| Compound | Space group | Case | Theory | Result |
|---|---|---|---|---|
| YCu7 | I4/mmm | (114) surface | an ML model of the study of adsorption in HSE06+D4 (starting from r2SCAN's structures) | energy of adsorption of fluorine from D4-corrected HSE06 -2.12 eV |
| (11-20)-oriented hexagonal MgHfSe3 surface | P6322 | - | an ML model of the study of adsorption in HSE06+D4 (starting from r2SCAN's structures) | energy of adsorption of sulfur from D4-corrected HSE06 -0.11 eV |
| (0001)-oriented trigonal NbRh3Ni2 surface | P-3m1 | - | ML-DFT (r2SCAN) | r²SCAN adsorption energy of OOH 3.31 eV |
| (101)-oriented orthorhombic Sr2Ga3In5 surface | Ibam | - | ML-DFT (r2SCAN) | r²SCAN adsorption energy of H -0.16 eV |
| (11-22)-oriented trigonal MoGe3P5 surface | P-3 | - | ML-DFT (r2SCAN) | r²SCAN adsorption energy of H -0.49 eV |
| KTiMo2Si6N12 | P-62m | (0001) surface | ML-RPBE | ΔE_H (RPBE) 0.23 eV |
| (112)-oriented tetragonal EuNi9Si2 surface | I41/amd | - | ML-DFT (r2SCAN) | r²SCAN adsorption energy of O -0.88 eV |
| (011)-oriented orthorhombic Sc4GaTe surface | Pnma | - | ML-RPBE | ΔE_H (RPBE) -1.07 eV |
| Mo3Ge2 | C2/m | (001) surface | ML-DFT (r2SCAN) | r²SCAN adsorption energy of H2O -0.61 eV |
| FeNiH12C8S12 | P21 | (10-3) surface | an ML model of the study of adsorption in HSE06+D4 (starting from r2SCAN's structures) | energy of adsorption of sulfur from D4-corrected HSE06 0.32 eV |
| (100)-oriented double perovskite Sr2CrMoO6 surface | Fm-3m | - | an ML model of the study of adsorption in HSE06 (starting from r2SCAN's structures) | HSE06-calculated hydrogen adsorption energy ΔE_H -0.47 eV |
| (331)-oriented cubic Sr4GdIn11Cu2Sn2 surface | Fm-3m | - | ML-BEEF-vdW, on RPBE's structures | adsorption energy ΔE_ads of OH calculated with the BEEF-vdW functional -1.36 eV |
| (010)-oriented orthorhombic Sc2GaAs surface | Cmcm | - | ML-RPBE | ΔE_H (RPBE) 0.26 eV |
| (100)-oriented tetragonal HfGeAs surface | P4/nmm | - | ML-DFT (r2SCAN) | r²SCAN adsorption energy of H -0.69 eV |
| (001)-oriented tetragonal thulium pyrogermanate surface | - | - | ML-DFT (r2SCAN) | r²SCAN adsorption energy of C 4.66 eV |
| Nb2Ru12As7 | Cm | (001) surface | ML-DFT (r2SCAN) | r²SCAN adsorption energy of C 2.13 eV |
| (10-11)-oriented rhombohedral SrCa2Y3Hf6N12 surface | R-3m | - | an ML model of the study of adsorption in HSE06 (starting from r2SCAN's structures) | E_ads of H2O (HSE06) -1.18 eV |
| (001)-oriented monoclinic Pr3ScNb4Ga3N surface | P21 | - | ML-DFT (r2SCAN) | r²SCAN adsorption energy of COOH -2.44 eV |
| CeTa2VO8 | C2/m | (100) surface | an ML model of the study of adsorption in HSE06 (starting from r2SCAN's structures) | HSE06-calculated hydrogen adsorption energy ΔE_H 0.00 eV |
| (010)-oriented orthorhombic Sc4ZrIn surface | Pmmm | - | ML-DFT (r2SCAN) | r²SCAN adsorption energy of O -3.88 eV |
| (100)-oriented monoclinic RaB4O7 surface | C2/c | - | an ML model of the study of adsorption in HSE06 (starting from r2SCAN's structures) | E_ads of CO (HSE06) -0.11 eV |
| TiZr2N3 | Pnma | (010) surface | an ML model of the study of adsorption in HSE06+D4 (starting from r2SCAN's structures) | adsorption energy E_ads of CO calculated using HSE06 with the D4 dispersion correction -0.94 eV |
| (10-14)-oriented rhombohedral SnV2O5 surface | R-3m | - | an ML model of the study of adsorption in HSE06 (starting from r2SCAN's structures) | HSE06-calculated hydrogen adsorption energy ΔE_H -0.56 eV |
| (201)-oriented monoclinic Ca8Zn2Al surface | C2/m | - | an ML model of the study of adsorption in HSE06+D4 (starting from r2SCAN's structures) | energy of adsorption of oxygen from D4-corrected HSE06 -2.86 eV |